crystal, symmetry, theory, estimated least direct gap with spin-orbit coupling [eV]
Sc₃BTe₆, Cmc2₁, ML-r²SCAN+rVV10, 0.62
Ba₇TeBr₁₂, R3̄, ML-r²SCAN+rVV10, 3.73
Tl2Mn4O7, P-1, ML-hybrid DFT (HSE06), 1.88
BaSnV₂O₈, C2/m, ML-DFT (r2SCAN), 3.85
SrCa₃N₂I₂, P3m1, ML-hybrid DFT (HSE06), 3.18
Ca5Sb4, Cmce, ML-r²SCAN+rVV10, 0.47
Gd₂Si₃O₉, P6₃/mcm, ML-hybrid DFT (HSE06), 6.35
SrHBr (strontium hydride bromide), P4/nmm, ML-r²SCAN+rVV10, 4.23
C14H15BrN2O, P-1, ML-GW (G₀W₀@r²SCAN), 4.58
LaAlS₂I₂, P2₁/c, ML-r²SCAN+rVV10, 2.93
SnTiO₄, I4₁/a, ML-GW (G₀W₀@r²SCAN), 4.63
LiInSn₂Cl₆, R3, ML-hybrid DFT (HSE06), 3.40
SrMgSn(SiO₄)₂, P1̄, ML-DFT (r2SCAN), 4.54
Na₃Ce₂NpN₆, C2/m, ML-hybrid DFT (HSE06), 2.07
TlAg(CrO₄)₂, C2/m, ML-DFT (r2SCAN), 1.14
KNaPbF₆, C222, ML-hybrid DFT (HSE06), 5.71
K₇Rb₇Lu₄Ti₇O₂₆, Cc, ML-hybrid DFT (HSE06), 2.29
Sr₂CuO₂I₂, I4/mmm, ML-hybrid DFT (HSE06), 2.43
Mg₃Be₂Zn₄Br₁₈, C2/c, ML-r²SCAN+rVV10, 4.00
Cu2NiTiO4, P2/c, ML-GW (G₀W₀@r²SCAN), 1.77
SrIn₂GeS₄, I222, ML-hybrid DFT (HSE06), 1.25
K₂RbTaTe₄, I4̄2m, ML-r²SCAN+rVV10, 1.26
SrHgSeF, P4/nmm, ML-hybrid DFT (HSE06), 1.01
Rb6Ca2EuPu3O18, P-1, ML-DFT (r2SCAN), 0.51